A fitted model's guesses for possibly hypothetical materials (not calculations):

crystal, symmetry, system, method, remark, result
Nb3Rh2Ir3, Pmmm, -, ML-r2SCAN meta-GGA, -, modulus of elasticity in shear 136 GPa
SnTi, Fd-3m, -, ML-r2SCAN meta-GGA, -, average linear thermal expansivity at room temperature 9.6 ×10⁻⁶ K⁻¹
Au6Mg5Pt, P4/mmm, -, ML-r2SCAN meta-GGA, -, predicted band-gap energy 0.00 eV
CaFLiO6Ta2, P-1, -, ML-rev-vdW-DF2, -, formation energy per atom -3.10 eV per atom
langasite-type barium tantalum gallium silicate, -, -, ML-r2SCAN meta-GGA, -, static ε_r 11.8
Mo2YZr2, I4/mmm, -, ML-r2SCAN meta-GGA, -, bare plasma frequency ω_pl 4.13 eV
Ir32Zr27Cu23Ta18 glass (at.%), -, -, ML-r2SCAN meta-GGA, a learned potential made the glass, formation energy per atom -0.39 eV per atom
CaLi2O2, P-3m1, "Li vacancy hopping, ion charge: 2, path: the easiest", ML-r2SCAN on a learned potential's paths, -, activation energy for migration 0.64 eV
digallium trisulfide, Pbcn, Ga-site Sn (Sn_Ga), ML-DD-RSH-CAM, further charges may be stable, (0/1-) level relative to the valence band maximum 2.44 eV
Sb17Te15Se68 glass (at.%), -, -, an ML model of a learned potential, -, mass per unit volume 4.95 g/cm^3
Fm-3m MgO(100)/P-3m1 CaCd2As2(0001) stack, -, -, ML-r2SCAN+rVV10 with HSE06 band edges, -, VBO (MgO − CaCd2As2) -2.95 eV
AsBeGeP, Cm, -, "ML-r2SCAN, quasi-harmonic to first order", -, direction-averaged linear expansion coefficient α_L(300 K) computed with the r2SCAN functional 5.6 ×10⁻⁶ K⁻¹